| compound | space group | method | r²SCAN ΔE_ads(S) [eV] |
|---|---|---|---|
| Al4 Co3 Pt1(101) | P4/mmm, No. 123 | ML-r²SCAN | -2.15 |